Please note that all values here are machine-learned estimates of the indicated method's results, not actual calculations or measurements. Some random noise has been added.

The surrogate HSE06 value of the neutral-pair binding energy for La at a site normally held by Be next to a single Pt interstitial in BeO (P63mc) is 1.9 eV.
For one Cr atom in an interstitial position at the TiRh3/Si(001) interface (remark: an idealized interface), surrogate r2SCAN gives the segregation energy per atom (most stable interface position minus a position inside the semiconductor) as about -1.90 eV.
Checked the surrogate r2SCAN+rVV10 relaxed separation work for CaF2(111) (fluorite structure) covered first with a sheet density of 3.4e14 H atoms per cm² and then with Ni(001) (remark: this method failed a lab check: a work of adhesion's change between two substrates) and got 0.4 J/m2.
For a layer of Rh(001) on a substrate of LiNbO3(11-20) (lithium niobate structure) with 8.6e14 Mg atoms per square centimetre sandwiched between them (remark: not checked against measurements), we find the surrogate r2SCAN interfacial work of separation to be about 1.12 J/m².
System: Ba at a site normally held by Si with an interstitial Zn atom as its nearest neighbour in SiGe (remark: all defects neutral); functional: surrogate HSE06; binding energy: 2.8 eV.
The surrogate r2SCAN number for the segregation energy (dopant energy at the best interface site minus that inside the semiconductor) of As on a host lattice site at the plane of contact between Sb and Ge(001) (remark: an idealized interface) is -0.69 eV.
The surrogate r2SCAN value of the segregation energy per atom (most stable interface position minus a position inside the semiconductor) for an interface between La and Si(001) containing In on the Si sublattice (remark: an idealized interface) is -1.7 eV.
Note on the first-neighbour pair formed by Nb substituting for Ge and W occupying one Si site in SiGe, ordered as zinc blende (the real alloy is random): neutral-state binding energy with surrogate HSE06 is 1.93 eV.
For the P-on-O substitution directly beside Co substituting for Ge in rutile GeO2, surrogate HSE06 gives the binding energy (cost of moving the two defects far apart, all species neutral) as 1.9 eV.
Surrogate r2SCAN puts the interfacial work of separation for a film of Cu(111) on rock salt-type HfN(001) with B impurities at 7.8e14 cm⁻² at the interface (remark: not checked against measurements) at 2.8 J/m2.
Q: What is the surrogate r2SCAN segregation energy per dopant atom for an extra Mn atom between lattice sites at the interface of Hf5Si3 on SiGe(110) (remark: an idealized interface)? A: about -2.84 eV.
With exchange and correlation described by surrogate r2SCAN, the solute segregation energy (energy with the dopant at its preferred interface site less that with it in the semiconductor) for the Ag_i defect at the junction of Li (bcc) and Ge(111) (remark: an idealized interface) is -2.09 eV.
For Au(001) on Pd2Si(11-21) (Fe2P structure) with 5.6 atoms/nm² of O where the two meet (remark: not checked against measurements), surrogate r2SCAN gives the relaxed work of separation (cost per unit area of detaching the film, with the impurity on the more favourable face) as about 0.9 J/m2.
In the case of a single W atom replacing B in the first coordination shell of a single Ti atom replacing B in BAs, the binding energy (cost of moving the two defects far apart, all species neutral) from surrogate HSE06 is 0.1 eV.
The separation energy per unit area (after relaxation, impurity kept on the side that minimizes the energy) that surrogate r2SCAN+rVV10 assigns to ReB2(10-10) (rhenium diboride structure) covered first with a sheet density of 1.2e15 F atoms per cm² and then with NiAl(110) (remark: this method has passed no lab check, and failed one on pairs that react) is about 0.7 J/m2.
